compound & space group & theory & remark & result \\
\hline
film of Rh$_3$Hf on amorphous ZrO$_2$ & - & ML-r²SCAN & a learned potential made the glass; this method failed a lab check & gate electrode EWF 4.4 eV \\
Sm$_3$KO$_5$(130) surface & Cmcm & ML-r2SCAN+rVV10 & 4f levels left out & E$_{vac}$ − E$_{VBM}$ 4.3 eV \\